Values estimated by a neural network for possibly hypothetical materials

At the ML-r2SCAN level, the Ni<sub>3</sub>Si/N-terminated diamond (111) interface shows an interfacial energy per unit area (γ<sub>int</sub>) of 5.0 J/m^2. According to ML-r²SCAN with HSE06 band edges, the Ca<sub>5</sub>Ge<sub>3</sub>/AlGaN<sub>2</sub> (000-1) interface (remark: this method failed a lab check) has a barrier height Φ<sub>Bn</sub> of 2.4 eV.